Q: What does ML-r²SCAN+U give for LaMgNb2GeO8 [C2]?
A: The compression modulus is 111 GPa.

Task: estimate the ML-hybrid DFT (HSE06) result for a Li_Sr center in Sr6SeTe5 [C2/m] (remark: further charges may be stable).
Answer: (0/-) acceptor level above the valence band 0.2 eV

Task: estimate the ML-hybrid DFT (HSE06) result for Ag2HfS3 [C2/m].
Answer: estimated band gap 2.1 eV

Q: What does ML-r²SCAN+rVV10 with HSE06 band edges give for platinum disulfide monolayer in contact with yttrium(0001) (remark: this method failed a lab check)?
A: The electron injection barrier is 1.6 eV.